These calculated values have been blurred a little, so none is exact.

The predicted hole barrier from the lower sheet into the upper for 1L-HfS₂/1L-MoS₂ (remark: this method failed a lab check: barrier for holes), using approximate r2SCAN+rVV10 with HSE06 band edges, is about 0.54 eV.
Here the hole barrier from the lower sheet into the upper for 1L-ZrS₃/1L-InSe (remark: this method failed a lab check: barrier for holes) is given by approximate r2SCAN+rVV10 with HSE06 band edges as -0.2 eV.
For the hole barrier from the lower sheet into the upper for 1L-WSi₂N₄/1L-MoTeSe (remark: this method failed a lab check: barrier for holes), the approximate r2SCAN+rVV10 with HSE06 band edges value is about -0.32 eV.
The value we adopt for the approximate r2SCAN+rVV10 with HSE06 band edges hole barrier from the lower sheet into the upper of 1L-HfS₂/1L-SbI₃ (remark: this method failed a lab check: barrier for holes) is about 0.5 eV.
Approximate r2SCAN+rVV10 with HSE06 band edges | 1L-Mg(OH)₂/1L-PbFI (remark: this method failed a lab check: barrier for holes) | hole barrier from the lower sheet into the upper | about -1.06 eV
The hole barrier from the lower sheet into the upper that approximate r2SCAN+rVV10 with HSE06 band edges assigns to 1L-BiOBr/1L-GeS (remark: this method failed a lab check: barrier for holes) is about 2.59 eV.
Note on 1L-SnSe/1L-GaSe (remark: this method failed a lab check: barrier for holes): hole barrier from the lower sheet into the upper with approximate r2SCAN+rVV10 with HSE06 band edges is -1.6 eV.
The hole barrier from the lower sheet into the upper obtained with approximate r2SCAN+rVV10 with HSE06 band edges for 1L-W₀.₇₅Mo₀.₂₅S₂/1L-HfSeS (remark: this method failed a lab check: barrier for holes) is -0.18 eV.
Approximate r2SCAN+rVV10 with HSE06 band edges predicts the hole barrier from the lower sheet into the upper for 1L-ZrS₂/1L-SnSe₂ (remark: this method failed a lab check: barrier for holes) to be 0.7 eV.
This section concerns 1L-SiH/1L-HfNCl (remark: this method failed a lab check: barrier for holes), whose hole barrier from the lower sheet into the upper in approximate r2SCAN+rVV10 with HSE06 band edges is about -1.89 eV.
Approximate r2SCAN+rVV10 with HSE06 band edges predicts the hole barrier from the lower sheet into the upper for 1L-YOI/1L-SnS₂ (remark: this method failed a lab check: barrier for holes) to be about -0.1 eV.
